Estimates, from a fitted model

Each compound, then its ML-estimated room-temperature resistivity [μΩ cm]
Co2NiSe4 | 277
CeMn1.3Si0.7 | 217
W0.95Mo0.05Ge | 95
GdAsPd2 | 125
YbPd3C | 84
VAlPC | 51
Sb0.99As0.01 | 53
LaCrAsGe | 455
Cu4Sb3 | 29.8
NbGa | 44.0
Tc2C | 43.7
MnCrAsO | 784
Co5Ga2Sn | 63
H(OsO3)2 | 143
FeSb | 265
Pr3Fe3Si4 | 146
EuGe2Os2 | 141
ScMo6Sn6 | 131
Ti0.87W0.13C | 41.7
ScCd4Ir | 27.5
Y(Bi3Os)4 | 266
Ca3Ge7 | 59
SrMn9Co2As6P2 | 297
KS0.5C9.5 | 22.4